radium hafnium sulfide RaHfS3 (P42/n, no. 86) | ML-r2SCAN | electron mass m* in the basal (ab) plane: 0.38 m₀
ordered BaAl0.875Ga0.125Te2 (R-3m, no. 166) | ML-r2SCAN+rVV10 | electron mass m* in the basal (ab) plane: 0.90 m₀
CaB2C2 (I4/mcm, no. 140) | ML-r2SCAN | electron mass m* in the basal (ab) plane: 0.41 m₀
K2SrCl4 (I-42d) | ML-r2SCAN | electron mass m* in the basal (ab) plane: 0.45 m₀
Al2BiSb (P-4m2) | ML-r2SCAN+rVV10 | electron mass m* in the basal (ab) plane: 0.086 m₀
K3AtBr2 (P-3m1, no. 164) | ML-r2SCAN+rVV10 | electron mass m* in the basal (ab) plane: 0.36 m₀
HfCaTeO6 (P-31c, no. 163) | ML-r2SCAN | electron mass m* in the basal (ab) plane: 0.56 m₀
potassium cesium aluminum chloride KCs2AlCl6 (R-3m, no. 166) | ML-r2SCAN | electron mass m* in the basal (ab) plane: 0.46 m₀
cobalt palladium indium fluoride CoPdInF6 (P42nm, no. 102) | ML-r2SCAN | electron mass m* in the basal (ab) plane: 7.7 m₀
NiScIO6 (P-31c) | ML-r2SCAN | electron mass m* in the basal (ab) plane: 0.61 m₀
LiTlPaCl6 (P-31c) | ML-r2SCAN+rVV10 | electron mass m* in the basal (ab) plane: 26.9 m₀
Ba4P2O (I4/mmm) | ML-r2SCAN+rVV10 | electron mass m* in the basal (ab) plane: 0.217 m₀
SrBaSF2 (P4mm, no. 99) | ML-r2SCAN+rVV10 | electron mass m* in the basal (ab) plane: 0.52 m₀
ordered In0.5Al0.5NdO3 (R-3, no. 148) | ML-r2SCAN | electron mass m* in the basal (ab) plane: 0.57 m₀
Ba2GdYSe4S6 (P3) | ML-r2SCAN+rVV10 | electron mass m* in the basal (ab) plane: 1.09 m₀
LiCs2BrCl6 (I4/mmm, no. 139) | ML-r2SCAN+rVV10 | electron mass m* in the basal (ab) plane: 2.39 m₀
bismuth aluminum chromium oxide Bi2AlCrO6 (R3, no. 146) | ML-r2SCAN+U | electron mass m* in the basal (ab) plane: 0.57 m₀
Bi6SeO12 (R-3, no. 148) | ML-r2SCAN | electron mass m* in the basal (ab) plane: 1.66 m₀
indium tin fluoride InSnF3 (R-3, no. 148) | ML-r2SCAN+rVV10 | electron mass m* in the basal (ab) plane: 0.68 m₀
calcium strontium antimonide CaSr2Sb2 (P-3m1, no. 164) | ML-r2SCAN+rVV10 | electron mass m* in the basal (ab) plane: 0.54 m₀
TiLiBO4 (I-4, no. 82) | ML-r2SCAN | electron mass m* in the basal (ab) plane: 5.0 m₀
ZnCu2Sc2O2Se2 (I4/mmm, no. 139) | ML-r2SCAN | electron mass m* in the basal (ab) plane: 0.49 m₀
cesium scandium gadolinium sulfide Cs4ScGd3S8 (R-3m, no. 166) | ML-r2SCAN+rVV10 | electron mass m* in the basal (ab) plane: 0.59 m₀
neodymium zirconium fluoride NdZr3F15 (R3m, no. 160) | ML-r2SCAN | electron mass m* in the basal (ab) plane: 18.9 m₀
Ac4Li4Te2SeSO4 (P-42m, no. 111) | ML-r2SCAN | electron mass m* in the basal (ab) plane: 0.41 m₀
Na2HgO2 (I4/mmm) | ML-r2SCAN | electron mass m* in the basal (ab) plane: 1.04 m₀
barium zirconium titanium oxide Ba3ZrTiO8 (P-3m1, no. 164) | ML-r2SCAN | electron mass m* in the basal (ab) plane: 1.63 m₀
Ca8P4H2O (I4/mmm, no. 139) | ML-r2SCAN | electron mass m* in the basal (ab) plane: 0.57 m₀
Ir2S3O12 (R-3, no. 148) | ML-r2SCAN+U | electron mass m* in the basal (ab) plane: 7.7 m₀
MgCu2Ni2O5 (I41/a) | ML-r2SCAN | electron mass m* in the basal (ab) plane: 3.4 m₀
ordered BAl0.5In0.5O3 (R3, no. 146) | ML-r2SCAN+U | electron mass m* in the basal (ab) plane: 0.50 m₀